Neural-network predictions for real and hypothetical materials

When Fr2CsScF6 [No. 225] is calculated with ML-r2SCAN, the estimated band gap is 7.20 eV.
When a-SiO2/a-HfO2 (oxide layer: 75% Ba + 25% Ga) is calculated with ML-r2SCAN (remark: a learned potential made the glass; this method failed a lab check; the HfO2 is largely crystalline), the threshold shift is -1.064 V.
We ran ML-r2SCAN on a pair of C_Mg and Mg_C antisite defects in Mg2C3 (dimagnesium tricarbide) [No. 58] (charge: 0) and found that its energy to exchange two nearby atoms is 6.28 eV.
When P2_1/m Ir4Si5(100) deposited on Pm-3m PrCd(100) is calculated with ML-r2SCAN+rVV10 (remark: this method failed a lab check), the work of separation is 3.22 J/m².
We ran ML-r2SCAN+rVV10 on Fm-3m Al(111) deposited on Pnma BaCO3(001) (remark: this method failed a lab check) and found that its work of separation is 0.40 J/m².
We ran ML-r2SCAN+U on Fe2PtO5(010) [No. 15] and found that its surface energy is 1.49 J/m2.
We ran ML-r2SCAN on amorphous SiO2/HfO2 with an oxide layer of 50% Nb and 50% Tc (remark: a learned potential made the glass; this method failed a lab check; the HfO2 is largely crystalline) and found that its threshold shift is -0.240 V.
When magnesium replacing indium in AgZnInTe3 [No. 8] is calculated with ML-HSE06 (remark: further charges may be stable), the transition level above valence band (0/-1) is 0.04 eV.
We ran ML-r2SCAN on crystalline Ni3Ti deposited on a-Al2O3 (remark: a learned potential made the glass; this method failed a lab check) and found that its effective work function is 4.25 eV.
When amorphous (SiO2)0.462(Y2O3)0.231(Sc2O3)0.162(Al2O3)0.146 is calculated with ML-r2SCAN (remark: a learned potential made the glass), the formation energy is -3.39 eV/atom.
When SrTaRuAs2 [No. 119] is calculated with ML-r2SCAN, the resistivity at 300 K is 84 μΩ cm.
We ran ML-r2SCAN on Sr9Sc7NbIn6SnAu12 [No. 166] and found that its plasma frequency is 1.95 eV.
When CdZnSn2Sb4 [P31m] is calculated with ML-r2SCAN+rVV10 (remark: without LO-TO splitting), the highest zone-center phonon is 196 cm-1.
We ran an ML model of a dielectric-dependent hybrid + spin-orbit coupling on the CaSn0.75Ti0.25O3/PbHf0.5Ti0.5O3 interface on BaHf0.75Ti0.25O3(001) (remark: this method failed a lab check) and found that its electron barrier from the first layer into the second is -0.26 eV.
We ran ML-r2SCAN+rVV10 on 2L-CuCl(OH) (remark: this method failed a lab check) and found that its work of separation is 0.449 J/m².
When MgY2O4 [No. 174] is calculated with ML-HSE06, the estimated band gap is 4.56 eV.